Q: What does ML-r2SCAN meta-GGA give for Ca5Cu6 (space group Immm)?
A: The intraband plasma frequency is 4.09 eV.

Q: What does ML-r2SCAN meta-GGA give for CaMg3Au4 (space group P4/mmm)?
A: The intraband plasma frequency is 7.12 eV.

Task: estimate the ML-r2SCAN meta-GGA result for Zn6SeS2 (space group P42/nmc).
Answer: intraband plasma frequency 2.57 eV

Task: estimate the ML-r²SCAN, from the Fermi surface result for Fe5AlSi (space group P4mm).
Answer: direction-averaged plasma frequency 4.63 eV

Q: What does ML-r²SCAN, from the Fermi surface give for ScVN2 (space group R-3m)?
A: The direction-averaged plasma frequency is 2.39 eV.

Task: estimate the ML-r2SCAN meta-GGA result for Ca2La2AlGa8Cu2 (space group P-4m2).
Answer: intraband plasma frequency 3.75 eV

Task: estimate the ML-r²SCAN+rVV10 result for Sr3AuN (space group Ima2).
Answer: intraband plasma frequency 2.20 eV

Task: estimate the ML-r2SCAN meta-GGA result for AgTi4Ga4 (space group I4/mmm).
Answer: intraband plasma frequency 2.82 eV

Q: What does ML-r2SCAN meta-GGA give for PtNbFe2 (space group P4/mmm)?
A: The intraband plasma frequency is 4.55 eV.

Task: estimate the ML-r2SCAN meta-GGA result for ZnZr5Ni6 (space group Pmmn).
Answer: intraband plasma frequency 3.07 eV

Task: estimate the ML-r2SCAN meta-GGA result for Ni6BP2 (space group Immm).
Answer: intraband plasma frequency 3.47 eV

Q: What does ML-r2SCAN meta-GGA give for La5GaSn8BiRh8 (space group Immm)?
A: The intraband plasma frequency is 2.63 eV.

Q: What does ML-r2SCAN meta-GGA give for BaMgTa4Ir2Au (space group P4/mmm)?
A: The intraband plasma frequency is 3.50 eV.

Q: What does ML-r2SCAN meta-GGA give for AlPd2Au (space group P4/mmm)?
A: The intraband plasma frequency is 3.92 eV.

Task: estimate the ML-r2SCAN meta-GGA result for SrCoGa4 (space group Pmma).
Answer: intraband plasma frequency 3.45 eV

Task: estimate the ML-r2SCAN meta-GGA result for Ti4C (space group Pmn21).
Answer: r2SCAN plasma frequency 1.73 eV

Task: estimate the ML-r2SCAN meta-GGA result for Mg3ZrRu5Au4 (space group Pm).
Answer: intraband plasma frequency 3.35 eV

Q: What does ML-r2SCAN meta-GGA give for Fe7Ag4 (space group C2/m)?
A: The intraband plasma frequency is 5.51 eV.

Q: What does ML-r2SCAN meta-GGA give for Pd4SiAs (space group Pnma)?
A: The intraband plasma frequency is 3.62 eV.

Task: estimate the ML-r2SCAN meta-GGA result for CaYV4Zn20 (space group P4/mmm).
Answer: r2SCAN plasma frequency 2.53 eV

Task: estimate the ML-r2SCAN meta-GGA result for Y2W2Ag2N (space group C2/m).
Answer: intraband plasma frequency 3.31 eV

Q: What does ML-r2SCAN meta-GGA give for Nb3AlCo21Cu3 (space group I-4)?
A: The intraband plasma frequency is 2.77 eV.

Q: What does ML-r2SCAN meta-GGA give for ScAgGe (space group P-62m)?
A: The intraband plasma frequency is 1.32 eV.

Task: estimate the ML-r2SCAN meta-GGA result for TiFe2BeSi2 (space group C2/m).
Answer: intraband plasma frequency 1.96 eV